Machine-learning estimates, not calculations

surrogate r2SCAN+rVV10 predicts that Co2MnAl(100) deposited on TiS2(0001) (remark: this method failed a lab check: work of separation) has an interfacial work of separation of 2.2 J/m2.

surrogate r2SCAN+rVV10 predicts that Nb4O5(100) deposited on Ba3P14(010) (remark: this method failed a lab check: work of separation) has an interfacial work of separation of 1.77 J/m2.

surrogate r2SCAN+rVV10 predicts that Fm-3m HfB12(111) on Fm-3m PtSn2(111) has an interfacial work of separation of 1.72 J/m2.

surrogate r2SCAN+rVV10 gives Ru7B3(10-10) deposited on CdAs2(110) (remark: this method failed a lab check: work of separation) an interfacial work of separation of 2.18 J/m2.

surrogate r2SCAN+rVV10 predicts that Pm-3m TaIr3(110) on Pm-3m ScAl3(111) has an interfacial work of separation of 4.77 J/m2.

surrogate r2SCAN+rVV10 gives YB6(110) deposited on AgCuS(010) (remark: this method failed a lab check: work of separation) an interfacial work of separation of 1.52 J/m2.

surrogate r2SCAN+rVV10 gives Bi(0001) deposited on V3B4(001) an interfacial work of separation of 1.82 J/m2.

surrogate r2SCAN+rVV10 predicts that Cu2SnTe3(121) deposited on BaAg2(011) has an interfacial work of separation of 1.32 J/m2.

surrogate r2SCAN+rVV10 gives V3B2(100) deposited on TiSi2(001) (Cmcm) an interfacial work of separation of 4.46 J/m2.

surrogate r2SCAN+rVV10 predicts that Ho2O2Se(01-11) deposited on SrMg2N2(0001) has an interfacial work of separation of 0.91 J/m2.

surrogate r2SCAN+rVV10 predicts that CoSi(111) deposited on CaAg(010) has an interfacial work of separation of 2.36 J/m2.

surrogate r2SCAN+rVV10 gives a Rh(001)/WB(112) stack (remark: this method has passed no lab check, and failed one on pairs that react) an interfacial work of separation of 5.05 J/m2.